formula, space group, functional, electronic contribution to the polarizability [Å³ per formula unit]
PbWSiN4, P63, ML-r²SCAN, 15
Ga5LaSiSbAs7, "Cmc21, orthorhombic", ML-r²SCAN, 60
Cu4Al2HfBa4Cl2O10, "Pm, monoclinic", ML-r²SCAN, 43
K2PbSe2O8, "P-1, triclinic", ML-r²SCAN, 20
KHTeO3, "P-1, triclinic", ML-r2SCAN and HSE06, 9
Al2CaSe4, "Fddd, orthorhombic", ML-HSE, 25
SrGe4O9, "P321, trigonal", ML-HSE, 17
CuRa2TeO6, "P-1, triclinic", ML-HSE, 18
HfMgP2O6, "P1, triclinic", ML-HSE, 14
PbBiMnRb3Cl10, "P-1, triclinic", ML-r2SCAN+U and HSE06, 47
RuSiB6, "Cmce, orthorhombic", ML-HSE, 12
Ti(SO4)2 (titanic sulfate), "P21, monoclinic", ML-r2SCAN+U+rVV10 and HSE06, 14
SnBr2 (tin(II) bromide), "C2/m, monoclinic", ML-r2SCAN and r2SCAN+rVV10, 14
Zr3TiO8, "R-3m, rhombohedral", ML-r2SCAN and r2SCAN+rVV10, 19
ScYLi2Ba2S6, "P-1, triclinic", ML-HSE, 36
Ta3LaO9, "P21/m, monoclinic", ML-HSE, 21
Pt2Ni2Ra3Ba3O12, "R-3c, rhombohedral", ML-r2SCAN+U and HSE06, 43
TiAsO3, "P-1, triclinic", ML-HSE, 9
Cr2BeS4, "Fd-3m, cubic", ML-HSE, 19
MoCsOF3, "Pbam, orthorhombic", ML-r2SCAN+U and HSE06, 10
Ta7FeO19, "P-6c2, hexagonal", ML-HSE, 48
M'-gadolinium tantalate, -, ML-r²SCAN, 10
TlAgHfS3, Cmcm, ML-r²SCAN, 23
AlSi3N5, P63, ML-r²SCAN, 12
RhNbSc3Ra2O11, "P4/mmm, tetragonal", ML-HSE, 33
Bi6RuO16Pa2, "C2, monoclinic", ML-HSE, 58
Be3CdHgSe5, "R3m, rhombohedral", ML-r²SCAN, 32
NiLiAgF6, "C2/c, monoclinic", ML-r2SCAN+U and HSE06, 11
HgCd2Sc4Te2Se7, "I222, orthorhombic", ML-HSE, 66
AlBa3P3, "Cmce, orthorhombic", ML-r2SCAN and r2SCAN+rVV10, 36
DyNaO2, "C2/c, monoclinic", ML-HSE, 5.7
AgLaCaTe2Se, "Cmcm, orthorhombic", ML-r2SCAN and r2SCAN+rVV10, 29